Estimated by a model fitted to DFT

Task: estimate the ML-estimated HSE06 result for the Te_O-F_i complex in monoclinic ZrO2 (remark: shallow levels aren't counted).
Answer: ε(+5/+3) − E_V 0.9 eV

Task: estimate the surrogate r2SCAN result for B atom at an interstitial site in charge state 0 in Si3N4 (β-phase).
Answer: rate-limiting migration barrier 1.04 eV

Task: estimate the ML-estimated HSE06 result for C on N's site next to S on N's site in orthorhombic Si2N2O.
Answer: binding energy, neutral complex from neutral partners 3.64 eV

Task: estimate the surrogate HSE06 result for a complex of a Li_Al substitution and a C_i interstitial in corundum (Al2O3).
Answer: binding energy (Fermi level at the valence band's top) 1.4 eV